Crystal & Space group & Theory & Young's modulus [GPa] \\
\hline
Th$_5$N$_2$ & C2/c & ML-r²SCAN & 92 \\
NaBi5Sb4O18 & Cm & ML-r²SCAN & 152 \\
CuZr$_3$O$_8$ & P2$_1$/c & ML-r²SCAN & 177 \\
RaTm$_2$ZnWO$_8$ & P4/nmm & ML-r²SCAN+U & 187 \\
CaHf$_4$N$_5$ & I4/m & ML-r²SCAN & 429 \\
Sc$_8$UGe$_2$O$_8$ & P2$_1$/c & ML-r²SCAN & 176 \\
Zn$_5$BeCl$_4$ & I$\bar{4}$ & ML-r²SCAN & 29 \\
Nb4VMo & P-3m1 & ML-r²SCAN & 108 \\
SrIrTi & P4/nmm & ML-r²SCAN+rVV10 & 39 \\
InBe$_3$ & P4/mmm & ML-r²SCAN & 109 \\
Mg$_2$Al$_2$O$_5$ & R3m & ML-r²SCAN & 241 \\
Ba$_5$Na$_6$Tl$_3$ZnIn$_3$ & P$\bar{6}$2m & ML-r²SCAN & 24 \\
La$_4$IrCI$_2$ & P$\bar{3}$m1 & ML-r²SCAN & 56 \\
MgRhCuGa & Pmmm & ML-r²SCAN & 116 \\
Mg4Ti3Zn2O12 & I4/mmm & ML-r²SCAN+U & 215 \\
Cu$_2$SnS$_2$O$_{10}$ & I$\bar{4}$ & ML-r²SCAN+U & 96 \\